{"compound": "InGa7As2P6", "space_group": "R-3m", "method": "ML-r²SCAN", "remark": "without LO-TO splitting", "highest Γ-point phonon frequency [1/cm]": 370}